Estimated by a model fitted to DFT

Calculations on the Lu_Hf-Sn_Hf pair in monoclinic HfO2 (space group P21/c) with ML-HSE06 yield an energy gain upon Lu_Hf(-1) + Sn_Hf(0) → Lu_Hf–Sn_Hf(-1) of 0.06 eV.